Within ML-DFT-r2SCAN, orthorhombic Ta2Bi5Fe (space group Amm2) is found to have a formation energy of 0.13 eV atom⁻¹.
KTb2SmAs6S14 (space group R-3m) was studied in ML-r²SCAN+rVV10, where its formation energy equals -0.93 eV atom⁻¹.
a-Zr23.7Hf6.6Ba4.5O65.2 was studied in ML-r²SCAN with HSE06's shift (remark: a learned potential made the glass; this method failed a lab check), where its predicted E_Tauc equals 5.22 eV.
Hf0.81Zr0.13Al0.06O1.05N0.62 glass was studied in ML-r²SCAN+rVV10 (remark: a learned potential made the glass), where its E equals 163 GPa.
triclinic Ga2IrO5 (space group P-1) was studied in ML-r²SCAN+U (remark: without LO-TO splitting), where its highest phonon wavenumber at q = 0 (without LO–TO splitting) equals 760 cm^-1.
Within ML-r²SCAN on a learned potential's paths, B migration by the vacancy mechanism in Nb3B4 (space group Cmcm) (path: the easiest) is found to have an E_m of 1.46 eV.
Within ML-DFT-r2SCAN, the amorphous Al2O3/W3Sn interface (remark: a learned potential made the glass) is found to have an unrelaxed work of separation of 0.58 J/m2.
monoclinic KBeAlP2 (space group P2/m) (temperature: 300) was studied in ML-DFT-r2SCAN, where its Tr(κ_L)/3 of the isotopically pure material at room temperature (BTE, r2SCAN functional) equals 6.6 W m⁻¹ K⁻¹.